Properties predicted by machine learning for real and hypothetical materials:

Formula  Symmetry  System  Functional  Remark  (+1/0) CTL above the VBM [eV]
triclinic Cu3NbO4  #1  W on the Nb site  ML-DD-RSH-CAM  further charges may be stable  1.80